Surrogate-model predictions

GaP, defect pair of an Y atom occupying a Ga lattice site and a Na atom occupying a Ga lattice site / ML-predicted HSE06 hybrid DFT / association energy ((Na<sub>Ga</sub>–Y<sub>Ga</sub>)′ from Na<sub>Ga</sub>′ + Y<sub>Ga</sub><sup>×</sup>, > 0 is attractive) 0.07 eV
monoclinic InGaZnO<sub>4</sub> in P2/m, monoclinic, defect pair of a Zr atom occupying a Ga lattice site and an Y atom occupying a Zn lattice site, long-range-ordered alloy / ML-HSE06 hybrid DFT / association energy ((Y<sub>Zn</sub>–Zr<sub>Ga</sub>)<sup>••</sup> from Y<sub>Zn</sub><sup>•</sup> + Zr<sub>Ga</sub><sup>•</sup>, > 0 is attractive) -0.15 eV
monoclinic HfO<sub>2</sub>, defect pair of interstitial C and a W atom occupying a Hf lattice site / surrogate HSE06 hybrid DFT (remark: shallow levels aren't counted) / charge-state transition level (0/+1) referenced to the VBM 3.16 eV
cubic BAs in F-43m, cubic, migration of the Re interstitial, zinc-blende, triply positive / surrogate r2SCAN meta-GGA / migration barrier 2.28 eV
GaN, defect pair of a Ga vacancy defect and a Mg atom occupying a Ga lattice site / ML-estimated HSE06 hybrid DFT / association energy (Fermi energy at the valence band edge, > 0 is attractive) 1.01 eV
monoclinic Ga<sub>2</sub>O<sub>3</sub> in C2/m, monoclinic, migration of the W interstitial, β-phase, triply positive / estimated r2SCAN meta-GGA / migration barrier 1.59 eV
tetragonal SnO in P4/nmm, tetragonal, migration of the Mn interstitial, tetragonal, doubly positive / ML-predicted r2SCAN meta-GGA / migration barrier 0.53 eV
AlN, defect pair of a N vacancy defect and an Ag atom occupying an Al lattice site / ML-predicted HSE06 hybrid DFT (remark: shallow levels aren't counted) / charge-state transition level (0/+1) referenced to the VBM 1.58 eV
rutile SnO<sub>2</sub>, defect pair of interstitial Ni and a Sb atom occupying a Sn lattice site / ML-predicted HSE06 hybrid DFT (remark: shallow levels aren't counted) / charge-state transition level (+1/+2) referenced to the VBM 2.02 eV
4H-SiC in P63mc, Zn on C's site next to interstitial C / ML-HSE06 hybrid DFT (remark: shallow levels aren't counted) / charge-state transition level (+1/+2) referenced to the VBM 1.04 eV
hexagonal La<sub>2</sub>O<sub>3</sub> in P-3m1, trigonal, defect pair of a La vacancy defect and a Ga atom occupying an O lattice site / ML-predicted HSE06 hybrid DFT (remark: shallow levels aren't counted) / charge-state transition level (0/+2) under the CBM 2.66 eV
ZnTe, defect pair of an O atom occupying a Te lattice site and a F atom occupying a Te lattice site / ML-estimated HSE06 hybrid DFT / association energy (neutral defects, > 0 is attractive) 0.4 eV